Estimates, from a fitted model

Columns: ML-estimated refractive index; ML-estimated volume modulus [GPa]; ML-estimated formation enthalpy [eV per atom]
CdPb2Br6: 2.2 21.5 -0.99
Pr3TcAg3O8: 2.4 115 -2.28
(NH4)2PtCl4: 1.8 17.3 -0.60
Sr3NiSb2O9: 1.9 140 -2.39
GdHo3S6: 2.6 81 -2.34
N2H8ZnF4: 1.4 32.0 -1.26
Ga2TeH2SeO9 (P21/m): 1.8 52 -1.45
Mn0.1Fe0.9Sb2Se4: 4.0 32.0 -0.30
Na0.96In0.6Zr1.4O4: 2.0 132 -3.01
SrCu(SiO3)2: 1.7 83 -2.80
Sr5MgSe6: 2.3 47.3 -2.18
Ba3BrCl5: 1.7 32.2 -2.93
Lu0.105Fe0.595Mg0.2Ca0.1O2H2: 1.8 70 -1.56
IrSe6Cl3: 2.8 19.7 -0.35
CsIF4: 1.5 14.3 -2.03
Lu6Ti7Be2O25: 2.2 184 -3.51